{"formula": "AgAl3Sb2Te2", "sg": "P-4m2", "case": "Sb(i)", "xc": "ML-DD-RSH-CAM", "remark": "further charges may be stable", "(+/0) thermodynamic transition level above the valence band edge [eV]": 0.68}
{"formula": "amorphous Ga0.22Si0.16Se0.48S0.14", "xc": "ML-r²SCAN+D3", "remark": "a learned potential made the glass", "estimated band gap Eg excluding band-tail states [eV]": 2.17}
{"formula": "amorphous Hf52La27Bi21 oxide", "xc": "ML-r²SCAN+rVV10", "remark": "a learned potential made the glass", "energy of formation from the elements [eV per atom]": -3.28}
{"formula": "YRh5/InAlAs2(110) Schottky junction", "xc": "ML-r²SCAN with HSE06 band edges", "remark": "this method failed a lab check", "n-type barrier height [eV]": 0.48}
{"formula": "Li3LaO3(0001) slab", "sg": "P-31m", "xc": "ML-DFT-r2SCAN", "ionisation energy [eV]": 4.33}
{"formula": "BaTb2MgS5", "sg": "Pnma", "xc": "ML-r²SCAN, quasi-harmonic to first order", "direction-averaged linear expansion coefficient αL(300 K) computed with the r2SCAN functional [ppm/°C]": 12.7}
{"formula": "Ba8Mn8Ag9P3O33", "sg": "Pc", "xc": "ML-DFT-r2SCAN", "r2SCAN-calculated ε_inf": 4.35}
{"formula": "monolayer ZrNCl on Ti3C2Cl2", "xc": "ML-r²SCAN+rVV10", "Wad (unrelaxed) [J/m²]": 0.23}
{"formula": "AgInZrO4", "sg": "Imma", "xc": "ML-DFT-HSE06", "ε∞": 4.11}
{"formula": "amorphous Ge0.06As0.09Te0.34Se0.51", "xc": "ML-r²SCAN+D3", "remark": "a learned potential made the glass", "estimated band gap Eg excluding band-tail states [eV]": 1.23}
{"formula": "amorphous aluminum silicon oxynitride (Si/(Al+Si) = 0.46, N/(N+O) = 0.38)", "xc": "ML-DFT-r2SCAN", "remark": "a learned potential made the glass", "form. energy [eV per atom]": -2.24}
{"formula": "tetragonal Hf3Ge2(100)/monoclinic Sc2Si2O7(010) stack", "xc": "ML-r²SCAN+rVV10", "remark": "this method failed a lab check", "work per unit area to separate the interface into two free surfaces [J/m²]": 2.02}
{"formula": "amorphous aluminum silicon zirconium oxynitride (Si/(Al+Si+Zr) = 0.32, Zr/(Al+Si+Zr) = 0.11, N/(N+O) = 0.5)", "xc": "ML-r²SCAN+rVV10", "remark": "a learned potential made the glass", "Young's modulus E [GPa]": 179}
{"formula": "ZnPdScF7", "sg": "P2_1/c", "xc": "ML-DFT-r2SCAN", "bulk modulus B0 [GPa]": 70}
{"formula": "BiNaS2", "sg": "P21/m", "case": "(11-1) surface", "xc": "ML-DFT-r2SCAN", "ionisation energy [eV]": 5.03}
{"formula": "Fm-3m CaSe(100) on P-3m1 PtSe2(0001)", "xc": "ML-r²SCAN+rVV10", "remark": "this method failed a lab check", "work per unit area to separate the interface into two free surfaces [J/m²]": 0.40}